Estimated by a model fitted to DFT

We ran ML-estimated HSE06 hybrid DFT on Ge on Y's site next to Zn on Y's site in cubic Y2O3 (Ia-3) and found that its pair binding energy for (Ge_Y–Zn_Y)⁴⁻ formed from Ge_Y³⁻ + Zn_Y⁻ (energy cost of separating the pair) is -0.27 eV.

We ran ML-predicted HSE06 hybrid DFT on an I_N-Si_Ga pair in hexagonal GaN and found that its pair binding energy for (I_N–Si_Ga)³⁺ formed from I_N²⁺ + Si_Ga⁺ (energy cost of separating the pair) is -1.13 eV.

We ran surrogate HSE06 hybrid DFT on a B_Hf-Li_Zr pair in ordered Hf0.5Zr0.5O2 (Pc) (compositionally ordered alloy) and found that its pair binding energy for (B_Hf–Li_Zr)⁰ formed from B_Hf⁰ + Li_Zr⁰ (energy cost of separating the pair) is 1.46 eV.

When a Ti_Ga-H_i pair in β-Ga2O3 (C2/m) is calculated with estimated HSE06 hybrid DFT, the pair binding energy for E_F = E_v + E_g/2 (energy cost of separating the pair) is -0.39 eV.